| formula | symmetry | case | theory | remark | result |
|---|---|---|---|---|---|
| Ta₅GaSc₂(310) surface | No. 140 | - | ML-r²SCAN | - | work function Φ 3.64 eV |
| Li₂BeGeS₄ | No. 82 | - | ML-G0W0 with spin-orbit coupling | - | predicted band gap Eg 4.54 eV |
| Fm-3m LiBr(100) on P63/mmc InSe(0001) | - | - | ML-r2SCAN+rVV10 with HSE06 band edges | - | valence-band edge of the film above that of the substrate -1.41 eV |
| ScAg₄/AlGaAs₂(001) Schottky junction | - | - | ML-r2SCAN with HSE06 band edges | this method failed a lab check | Schottky barrier Φn 0.66 eV |
| Pt(Br) alloy at 600 K | - | - | ML-r²SCAN | - | free energy change per solute atom on segregation from the bulk to grain boundaries -0.99 eV |
| Rb6Ag2PoI3Br9 | P1 | - | ML-r2SCAN+rVV10 | - | CBM effective mass 1.22 mₑ |
| Hf₂SeS₃(131) surface | No. 12 | from the bulk band edges | ML-r2SCAN+rVV10 | - | ionisation energy 6.15 eV |
| amorphous SiO₂/HfO₂ interface modified by an oxide layer of 75 at.% Cs and 25 at.% Ga on a cation basis | - | - | ML-r²SCAN | a learned potential made the glass; this method failed a lab check; the HfO2 is largely crystalline | threshold voltage shift -1.750 V |
| Al₂O₃(11-23) (R-3c) on a Li₂O(111) (Fm-3m) substrate | - | - | ML-r2SCAN+rVV10 | this method failed a lab check | W_sep 2.10 J m-2 |
| CsBrO₃ | No. 160 | Br vacancy (V_{Br}) | ML-HSE06 | further charges may be stable | (0/1-) level relative to the valence band maximum 3.32 eV |
| Ca₂Cu₂W₃ | No. 63 | - | ML-r²SCAN | - | rigidity modulus 38.6 GPa |
| Ag₃SbO₄(100) surface | No. 31 | from the bulk band edges | ML-r²SCAN | - | ionisation energy 5.97 eV |
| cotunnite-type EuF₂ | - | - | ML-r²SCAN | - | rigidity modulus 29.2 GPa |
| YS/N-terminated diamond(001) Schottky junction | - | - | ML-r²SCAN | - | interfacial energy 1.84 J m-2 |
| Sr₀.₅Pb₀.₅Hf₀.₅Sn₀.₅O₃/CaHfO₃ on Sr₀.₅Pb₀.₅Hf₀.₅Sn₀.₅O₃(001) | - | - | an ML model of a dielectric-dependent hybrid + SOC | this method failed a lab check | valence-band edge of the first layer above that of the second layer 0.89 eV |
| Be₂OS | No. 122 | - | ML-r²SCAN | - | hole eff. mass 0.91 mₑ |